Estimates, from a fitted model

For each compound: ML-estimated bandgap [eV]; ML-estimated bulk modulus [GPa]; ML-estimated volume per atom [Å³]
Cs0.95K0.05H6BrO7, 4.62 14.9 12.76
MnRe2O7.6S0.4, 2.12 78 14.35
Bi3In5S11.97Si0.03 (space group C2/m), 1.49 39.5 23.4
Cd1 Ga1 S1 Sb1, 1.11 59 26.5
Ba1 P2 Sn1, 1.33 45.2 28.7
SrHgGe0.97Sn0.03Se4, 2.32 35.2 27.7
SrSeW2O9, 3.77 58 13.91
orthorhombic Ag1 Ge1 Se4 Zn1 (space group Ama2), 1.72 38.0 24.3
Cs2SnI4.24Cl1.76, 1.62 10.2 40.8
F2, 6.13 4.01 15.15
Rb1 S11 Y7, 2.39 63 24.8
Cu1 Fe2 O12 Si4, 2.97 104 11.95
GaSb0.61As0.39, 0.71 64 26.0
Ba2 Nb3 O10 Rb1, 3.26 91 15.05
B0.2Ce0.8SF, 2.29 89 17.86
Cu1 Eu1 Pr1 Se3, 1.68 49.3 25.0
Ba1 Bi1 Cu1 S3, 1.28 43.0 24.5
As1 Se4 Tl3, 1.28 20.2 29.2
Y5Ru2O12, 0.84 167 12.77
monoclinic Ba1 Nd2 O4 (space group C2/m), 4.62 106 16.96
Cd3 Li2 O12 S4, 4.97 40.1 13.86
Hg5 Rb3 S2 Se9 Y3, 2.19 32.4 28.5
ordered Mg0.5Cd0.5Se, 2.80 52 27.0
AsH8N4Cl, 4.90 17.1 10.30